Calculated results with some random noise added

approximate DFT-HSE06 gives diffusion of interstitial platinum in In2O3 (Ia-3) (bixbyite, doubly positive) (remark: r2SCAN's barrier changed by +0.32 eV from the smaller supercell to the larger, so it may not be converged in the cell's size) an E_mig for 3D diffusion of 1.4 eV. approximate DFT-r2SCAN predicts that diffusion of interstitial silver in AlLaO3 (R-3c) (rhombohedral, singly positive) has an E_mig for 3D diffusion of 1.41 eV. approximate DFT-r2SCAN gives diffusion of interstitial tin in AsB (F-43m) (zinc-blende, doubly positive) (remark: r2SCAN's barrier changed by +1.13 eV from the smaller supercell to the larger, so it may not be converged in the cell's size; In r2SCAN the search met a form with two or more host atoms on other elements' sites, 2.9 eV under the path's top) an E_mig for 3D diffusion of 2.93 eV. approximate DFT-r2SCAN predicts that diffusion of interstitial ruthenium in GaSb (F-43m) (zinc-blende, net charge 0, unpaired electrons: 2) (remark: The search reached its limit of time before it had tried every likely hop, so a lower path is likelier than usual) has an E_mig for 3D diffusion of 0.63 eV.